Task: estimate the ML-r²SCAN+rVV10 result for a-Ge0.6S0.2As0.11Se0.09 (remark: a learned potential made the glass).
Answer: density 4.5 g/cm³

Task: estimate the ML-r²SCAN+rVV10 result for a-Si0.35Nb0.33Al0.32O2 (remark: a learned potential made the glass).
Answer: density 3.2 g/cm³

Task: estimate the ML-r²SCAN+rVV10 result for amorphous lanthanum silicon oxynitride (La0.89Si0.11O0.761N0.529) (remark: a learned potential made the glass).
Answer: density 6.0 g/cm³

Q: What does ML-r²SCAN+rVV10 give for amorphous Hf58Ta42 oxide (remark: a learned potential made the glass)?
A: The density is 8.8 g/cm³.

Task: estimate the ML-r²SCAN+rVV10 result for amorphous Sb64B16Te16Se4 (remark: a learned potential made the glass).
Answer: density 5.7 g/cm³

Task: estimate the ML-r²SCAN+rVV10 result for amorphous Sb50Si11Ti6Te33 (remark: a learned potential made the glass).
Answer: density 5.5 g/cm³

Q: What does ML-r²SCAN+rVV10 give for a-Te0.57Ge0.18Sb0.15Si0.1 (remark: a learned potential made the glass)?
A: The density is 5.3 g/cm³.

Task: estimate the ML-r²SCAN+rVV10 result for amorphous Sn81Mg13Zn6 oxide (remark: a learned potential made the glass).
Answer: density 6.2 g/cm³

Task: estimate the ML-r²SCAN+rVV10 result for amorphous B58Na29Sr13 oxide (remark: a learned potential made the glass).
Answer: density 2.7 g/cm³

Task: estimate the ML-r²SCAN+rVV10 result for amorphous silicon phosphorus oxynitride (Si0.94P0.06O0.29N1.16) (remark: a learned potential made the glass).
Answer: density 3.0 g/cm³

Task: estimate the ML-r²SCAN+rVV10 result for a-La$_{0.7}$K$_{0.17}$Sr$_{0.13}$O$_{x}$ (remark: a learned potential made the glass).
Answer: density 5.5 g/cm³

Q: What does ML-r²SCAN+rVV10 give for amorphous As46Ge18Te36 (remark: a learned potential made the glass)?
A: The density is 5.2 g/cm³.

Task: estimate the ML-r²SCAN+rVV10 result for amorphous Ti43Bi26Hf26Al5 oxide (remark: a learned potential made the glass).
Answer: density 6.9 g/cm³

Q: What does ML-r²SCAN+rVV10 give for a-In0.83Hf0.17Ox (remark: a learned potential made the glass)?
A: The density is 7.4 g/cm³.

Task: estimate the ML-r²SCAN+rVV10 result for amorphous Zr54Si35Ti11 oxide (remark: a learned potential made the glass).
Answer: density 4.1 g/cm³

Q: What does ML-r²SCAN+rVV10 give for amorphous Ti27Ga13Te60 (remark: a learned potential made the glass)?
A: The density is 5.2 g/cm³.

Task: estimate the ML-r²SCAN+rVV10 result for amorphous hafnium zirconium oxynitride (Hf0.84Zr0.16O0.839N0.774) (remark: a learned potential made the glass).
Answer: density 9.4 g/cm³

Q: What does ML-r²SCAN+rVV10 give for amorphous hafnium aluminum oxynitride (Hf0.51Al0.49O1.233N0.348) (remark: a learned potential made the glass)?
A: The density is 7.1 g/cm³.

Task: estimate the ML-r2SCAN result for Fe0.51Al0.49 amorphous alloy (remark: a learned potential made the glass).
Answer: density 5.3 g/cm³

Q: What does ML-r²SCAN+rVV10 give for amorphous As23Ge45Te32 (remark: a learned potential made the glass)?
A: The density is 5.3 g/cm³.

Task: estimate the ML-r²SCAN+rVV10 result for a-Hf0.85La0.12Si0.03Ox (remark: a learned potential made the glass).
Answer: density 8.9 g/cm³

Q: What does ML-r²SCAN+rVV10 give for a-Se0.43Sn0.29Al0.17Sc0.11 (remark: a learned potential made the glass)?
A: The density is 4.7 g/cm³.

Q: What does ML-r²SCAN+rVV10 give for amorphous In35Sb53Se12 (remark: a learned potential made the glass)?
A: The density is 6.2 g/cm³.

Task: estimate the ML-r²SCAN+rVV10 result for amorphous Si81Na9B10 oxide (remark: a learned potential made the glass).
Answer: density 2.2 g/cm³

Task: estimate the ML-r²SCAN+rVV10 result for a-Y0.5Si0.41B0.09O1.71 (remark: a learned potential made the glass).
Answer: density 3.9 g/cm³

Task: estimate the ML-r²SCAN+rVV10 result for a-Si0.69Ge0.12Nb0.11Ga0.08O2.01 (remark: a learned potential made the glass).
Answer: density 2.7 g/cm³

Task: estimate the ML-r²SCAN+rVV10 result for amorphous Si73Sn15Na12 oxide (remark: a learned potential made the glass).
Answer: density 2.9 g/cm³

Task: estimate the ML-r²SCAN+rVV10 result for a-Bi0.89Ti0.06Si0.05Ox (remark: a learned potential made the glass).
Answer: density 8.0 g/cm³

Q: What does ML-r2SCAN give for a-P0.42Fe0.31Ti0.27 (remark: a learned potential made the glass)?
A: The density is 5.3 g/cm³.

Task: estimate the ML-r²SCAN+rVV10 result for amorphous Sb24Ge16S45Se15 (remark: a learned potential made the glass).
Answer: density 3.9 g/cm³

Task: estimate the ML-r²SCAN+rVV10 result for amorphous Si25Ge14S51Zr10 (remark: a learned potential made the glass).
Answer: density 2.8 g/cm³

Task: estimate the ML-r²SCAN+rVV10 result for a-Lu0.57W0.35Y0.08O2.02 (remark: a learned potential made the glass).
Answer: density 7.7 g/cm³